Approximate values from a learned model.

Crystal; Theory; Intergranular segregation free energy [eV]
Tc solute in Au at 450 K; ML-r2SCAN; -0.11